Machine-learning estimates for possibly hypothetical materials (not first-principles results).

When a single Ca ↔ Mn site swap in kutnohorite CaMn(CO₃)₂ (charge: 0) is calculated with ML-r2SCAN+U, the energy to exchange two nearby atoms is 0.20 eV.